Surrogate-model predictions

According to ML-estimated HSE06, a C atom occupying a Mo site next to substitutional N on the S sublattice in bulk 2H-MoS2 has a complex binding energy with E_F at mid-gap of 0 eV.

At the surrogate HSE06 level, a N interstitial beside Na substituting for Zr in monoclinic ZrO2 (P21/c) shows a binding energy associated with Na_Zr(-3) + N_i(-1) → Na_Zr–N_i(-4) of -0.14 eV.